The following values are all machine-learning estimates of the named functional's results, rather than calculations or measurements. Some random noise has been added.

According to ML-estimated DFT (r2SCAN), the interfacial segregation energy (energy at the preferred interface site, taking the semiconductor interior as zero) for the P-on-Si substitution at the SiGe(001) face beneath a layer of amorphous SiN0.52O1.22 (remark: an idealized interface; a learned potential made the glass) equals about -0.94 eV.
The table lists the ML-estimated DFT (r2SCAN) best-site segregation energy (interface minus semiconductor interior) for the Cl_i defect at the plane of contact between amorphous Zr0.6Tm0.4O1.54N0.17 and Si(001) (remark: an idealized interface; a learned potential made the glass) as -3.7 eV.
Next is Sn on a host lattice site at the buried interface of Pt3Si-covered Ge(111) (remark: an idealized interface), where ML-estimated DFT (r2SCAN) puts the segregation energy (minimum dopant energy over interface sites minus its energy within the semiconductor) at -0.9 eV.
Applied to the Sc5Sn3/Si(001) heterointerface hosting P on the Si sublattice (remark: an idealized interface), ML-estimated DFT (r2SCAN) gives the interfacial segregation energy as about -1.5 eV.
Using ML-estimated DFT (r2SCAN), we find that the segregation energy per atom (most stable interface position minus a position inside the semiconductor) for B at an interstitial site at the buried interface of Zr5Si3 (Mn5Si3 type)-covered Si(111) (remark: an idealized interface) is about -5.7 eV.
The ML-estimated DFT (r2SCAN) prediction for the segregation energy (final minus initial energy as the dopant leaves the semiconductor interior for the best interface site) of Sn at a site normally held by Si located at the SiGe(001)/Al (fcc) boundary (remark: an idealized interface) is -0.32 eV.
The value we adopt for the ML-estimated DFT (r2SCAN) segregation energy per atom (most stable interface position minus a position inside the semiconductor) of the Na interstitial at the plane of contact between Ca and Si(001) (remark: an idealized interface) is -0.7 eV.
The ML-estimated DFT (r2SCAN) value of the minimum segregation energy (interface minus semiconductor interior, at the most favourable site) for the Hf_i defect at the Si(001) face beneath a layer of CoAl (remark: an idealized interface) is -2.9 eV.
The bulk-to-interface segregation energy for interstitial Ta sitting between the Sr film and the SiGe(001) surface (remark: an idealized interface), according to ML-estimated DFT (r2SCAN), is about -1.5 eV.
Density functional theory with ML-estimated DFT (r2SCAN) puts the best-site segregation energy (interface minus semiconductor interior) for the NbNi3/Si(111) heterointerface hosting Se substituting for Si (remark: an idealized interface) at about -1.8 eV.
The ML-estimated DFT (r2SCAN) functional places the interfacial segregation energy (energy at the preferred interface site, taking the semiconductor interior as zero) for the H_i defect located at the Si(111)/ZrIr3 boundary (remark: an idealized interface) at about -1.0 eV.
Evaluating the dopant segregation energy (best interface site relative to the semiconductor interior, negative if the interface is preferred) for an interface between Ta2B and Si(001) containing Sb substituting for Si (remark: an idealized interface) with ML-estimated DFT (r2SCAN) gives about -1.0 eV.
